Q: What does ML-r2SCAN give for Al4 C11 Nb4 Si4 (R-3m)?
A: The shear modulus is 170 GPa.

Task: estimate the ML-r2SCAN+rVV10 result for Cd3SeS2 (Cmcm).
Answer: shear modulus 18.8 GPa

Task: estimate the ML-PBEsol result for Ca5LuCu3 (Imm2).
Answer: shear modulus 13.6 GPa

Q: What does ML-r2SCAN+U give for Fe1 La2 O6 Zr1 (P21/m)?
A: The shear modulus is 59 GPa.